Surrogate-model predictions

{"formula": "CuAu(101)/Si-ended Ti3SiC2(0001) stack", "xc": "ML-predicted r2SCAN+rVV10", "remark": "this method has passed no lab check, and failed one on pairs that react", "work of interfacial separation per unit area [J/m2]": 2.5}